# Learned estimates of DFT results for possibly hypothetical materials

crystal; space group; case; method; remark; result
Au(111) on YTaO4(010) (M′-fergusonite structure); -; -; ML-r²SCAN+rVV10 with HSE06 band edges; -; electron barrier 1.93 eV
Ge3N2Sr4 (11-2); P2_1/m, #11; -; an ML model of the study of adsorption in HSE06+D4 (starting from r²SCAN's structures); -; adsorption energy of OH by HSE06+D4 -1.84 eV
OsO2/Ga2AsP(110) Schottky contact; -; -; ML-r²SCAN with HSE06 band edges; this method failed a lab check; electron barrier 0.97 eV
junction between β-In0.25Ga1.75O3 and β-AlGaO3 on β-Al0.75Ga1.25O3(−201); -; -; an ML model of a dielectric-dependent hybrid + spin-orbit coupling; this method failed a lab check; electron barrier from the first layer into the second 0.97 eV
F6HHgK; P-1, #2; -; ML-DFT (r2SCAN); -; static dielectric constant 6.36
(ZrO2)0.883(Sc2O3)0.117 glass; -; -; ML-r²SCAN with HSE06's shift; "a learned potential made the glass; this method failed a lab check"; predicted Tauc gap 5.12 eV
Ba2In2Pt; P-31m, #162; -; ML-DFT (r2SCAN); -; shear modulus 10.9 GPa
SrAm2CdTi2O9; P21/c; -; ML-hybrid DFT (HSE06); -; static dielectric constant 44.2
Ag3Br18Cs2H3Rb4; I4/mmm, #139; -; ML-r²SCAN+rVV10; -; predicted band gap 0.37 eV
MgB3O5(OH); Pna21; -; ML-DFT (r2SCAN); -; static dielectric constant 5.82
GeN6Pa2Se2Sr4; Amm2, #38; -; ML-r²SCAN and r²SCAN+rVV10; -; electronic permittivity 6.24
BeGeNa2P6; C2/m, #12; temperature: 300; ML-DFT (r2SCAN); -; mean lattice thermal conductivity with one isotope of each element at 300 K by the Boltzmann equation in r2SCAN 1.99 W/(m K)
Fm-3m Li2S(111)/R-3m NaInSe2(01-12); -; -; ML-r²SCAN+rVV10 with HSE06 band edges; -; valence offset (film less substrate) 0.93 eV
Y4Ag; I4/mmm; -; ML-DFT (r2SCAN); -; resistivity at 300 K 71 μΩ cm
Al2Cs2O7Sb2; Imm2, #44; -; ML-DFT (r2SCAN); -; static dielectric constant 7.5
Ba2N3V; Cmce, #64; vanadium-site Mn, at the chemical potential limit most favorable to the defect; ML-r²SCAN with HSE06 band edges; further charges may be stable; formation energy with Fermi level in mid gap 0.42 eV
Be3TeO2; Cc; -; ML-r²SCAN+rVV10; without LO-TO splitting; highest zone-center phonon frequency 862 cm⁻¹
Ba6Fe4Ir4Mn2Ni3; P-31m, #162; -; ML-DFT (r2SCAN); -; plasma frequency 1.77 eV
C7H6BrN3O; P-1, #2; -; ML-DFT (r2SCAN); -; bulk modulus 11.9 GPa
crystalline MoTiN2 on amorphous SiO2; -; -; ML-DFT (r2SCAN); a learned potential made the glass; unrelaxed work of separation 0.83 J/m²
Ba4CoO12Re2; R-3m, #166; -; ML-r²SCAN+U; -; hole mass 5.7 m_e
CuDy2O14S2Sn2; P-1, #2; -; ML-r²SCAN and HSE06; -; static dielectric constant 9.6
HfLaN2 (110); P4/mmm, #123; -; ML-DFT (r2SCAN); -; work function 1.63 eV
Bi6Br4O6Te; I4/mmm, #139; -; ML-hybrid DFT (HSE06); -; formation energy -0.96 eV per atom